Estimates, from a fitted model

For each compound: ML-estimated highest optical phonon frequency [THz]; ML-estimated formation enthalpy [eV/atom]; ML-estimated thermal conductivity k [W m⁻¹ K⁻¹]; ML-estimated Debye θ [K]; ML-estimated melting point [K]
Ba₂PO₃N 34.2 -2.69 1.69 300 1677
Rb2Zn3Si5 12.3 -0.11 10.7 327 993
Ca₁₁Ge₂N₁₀ 22.4 -0.97 3.02 449 1701
NaInS0.1Se1.9 (R-3m) 6.81 -0.97 1.20 232 1152
MnLa₇Br₁₂ 6.50 -1.94 0.88 161 1139
FeMoO₇Sn 27.9 -1.81 3.36 362 1344
MoMnMg₂O₆ 23.8 -2.48 2.77 505 1568
NaSc₀.₉₇Sb₁.₀₃O₄ (Pnma) 21.8 -2.53 2.96 488 1624
NH5S0.1O0.9 100 -0.64 2.41 372 400
Bi₂Re₄Co₂O₁₉ 29.5 -1.56 1.51 263 1064
LiBr₀.₉₃Cl₀.₀₇ 5.85 -1.84 1.33 263 802
Zn₃Lu₄Te₈Se 6.11 -1.17 1.10 182 1466
SrCo₀.₂₅Fe₀.₇₅O₃ 18.2 -2.26 3.65 470 1653
MnAs₂ (P2₁/c) 8.50 -0.27 4.12 362 1149
Cu₂CaSb₂ 5.94 -0.47 23.7 234 1190
In₃LaB₄O₁₂ 39.7 -2.58 3.96 453 1735